crystal	symmetry	functional	remark	estimated band gap [eV]
C9H10HoGeO9	P-1	ML-HSE06 hybrid DFT	4f levels left out	4.82
Na(H₂TeO₄)₃(HTeO₄)	P1, no. 1	ML-HSE06 hybrid DFT	-	3.62
Li₁₆CuTi₅Nb₂Si₈O₃₉(O₂)	P1, no. 1	ML-HSE06 hybrid DFT	-	2.43
Cs₂NaAs₃O₉	P6₃/m, no. 176	ML-HSE06 hybrid DFT	-	5.38